Neural-network predictions for real and hypothetical materials (not first-principles results)

With ML-r2SCAN, we obtain for Rb7Be14Zn2PI35Cl (P31m) a shear modulus of 5.6 GPa.
Calculations on triclinic Mn<sub>3</sub>In<sub>3</sub>TiSbO<sub>12</sub> (P1) with ML-r2SCAN+U yield a shear modulus of 66 GPa.
With ML-r2SCAN, we obtain for rhombohedral Ag<sub>4</sub>ZrGe<sub>3</sub>Te<sub>8</sub> (R-3m) a shear modulus of 23.3 GPa.
With ML-r2SCAN, we obtain for orthorhombic Mg<sub>6</sub>In<sub>5</sub>Al (Immm) a shear modulus of 21.1 GPa.
With ML-r2SCAN+rVV10, we obtain for Zn3SnS4 (Pmm2) a shear modulus of 26.9 GPa.
With ML-r2SCAN+rVV10, we obtain for monoclinic C<sub>6</sub>H<sub>5</sub>NO<sub>4</sub>S (P2<sub>1</sub>/c) a shear modulus of 6.9 GPa.
Calculations on Zr4Sc10NbV2N14 (Cmmm) with ML-LDA yield a shear modulus of 161 GPa.
With ML-r2SCAN+D4, we obtain for tetragonal ordered Zr<sub>2</sub>Si<sub>0.5</sub>Ge<sub>1.5</sub>TeAs (P4mm) a shear modulus of 61 GPa.
Calculations on monoclinic ordered Bi<sub>4</sub>Te<sub>5</sub>I<sub>0.5</sub>Cl<sub>2.5</sub> (C2/c) with ML-r2SCAN+rVV10 yield a shear modulus of 11.0 GPa.
With ML-r2SCAN, we obtain for tetragonal Pa<sub>2</sub>Ru<sub>3</sub>NiGe<sub>4</sub> (P-4m2) a shear modulus of 64 GPa.
Calculations on monoclinic ErZr<sub>9</sub>Sc<sub>3</sub>TlIn<sub>12</sub> (Pm) with ML-r2SCAN yield a shear modulus of 49.0 GPa.
With ML-r2SCAN+rVV10, we obtain for TlSr15Se16 (P-3m1) a shear modulus of 27.1 GPa.
With ML-r2SCAN, we obtain for AgTi2Se4 (Cmce) a shear modulus of 24.5 GPa.
Calculations on tetragonal Ti<sub>2</sub>Rh<sub>2</sub>Al (P4<sub>2</sub>/mnm) with ML-r2SCAN yield a shear modulus of 53 GPa.
With ML-r2SCAN, we obtain for Ti12Mn2Zn5Ir5 (P4/mmm) a shear modulus of 74 GPa.
Calculations on tetragonal Nb<sub>2</sub>AuSn (I4/mmm) with ML-r2SCAN yield a shear modulus of 59 GPa.